These calculated values have been blurred a little, so none is exact

Crystal & Symmetry & Case & Functional & Result \\
\hline
α-quartz SiO2 & - & nearest-neighbor pair of a Cu_i interstitial and carbon at an oxygen site & approximate HSE06 & +2/+1 level, VBM-referenced 0.85 eV \\
HfO2 & Pca21 & Ta migration by the interstitial mechanism, polar orthorhombic, charge +5 & approximate r2SCAN & activation energy for migration (along [0 0 1]) 1.79 eV \\